Surrogate-model predictions

ZrO2 [P2_1/c], Al hopping between interstitial positions, monoclinic, q=+1 by surrogate DFT-HSE06 → migration barrier 2.32 eV
c-Si, pair made of the vanadium interstitial and substitutional In by ML-DFT-HSE06 → pairing energy (Fermi energy at the conduction band edge, positive if bound) 0.53 eV
wurtzite GaN, Re-F pair (Re_{Ga}–F_{N}) by ML-estimated DFT-HSE06 (remark: shallow levels aren't counted) → double donor level (2+/+) above Ev 1.92 eV
HfO2 [Pca2_1], vacancy-assisted diffusion of substitutional Fe on Hf sites, polar orthorhombic, q=0 by ML-estimated DFT-HSE06 → migration barrier 2.74 eV
4H-SiC, Ti-Cr pair (Ti_{Si}–Cr_{Si}) by ML-DFT-HSE06 → pairing energy (Cr_{Si}^0 + Ti_{Si}^0 → (Cr_{Si}–Ti_{Si})^0, positive if bound) 0.17 eV
Al2O3 [C2/m], vacancy-assisted diffusion of substitutional Re on Al sites, θ-phase, q=+1 by ML-DFT-r2SCAN → migration barrier 3.22 eV
monoclinic Ga2O3, C-Br pair (C_{O}–Br_{O}) by surrogate DFT-HSE06 (remark: shallow levels aren't counted) → transition level (5+/+) above Ev 1.96 eV
HfZrO4 [Pc], F-As pair (F_{O}–As_{Hf}), alloy in an ordered configuration by surrogate DFT-HSE06 → pairing energy (neutral defects, positive if bound) 2.65 eV
h-BN [P6_3/mmc], Co-C pair (Co_{i}–C_{B}) by estimated DFT-HSE06 → pairing energy (C_{B}^0 + Co_{i}^- → (C_{B}–Co_{i})^-, positive if bound) 1.67 eV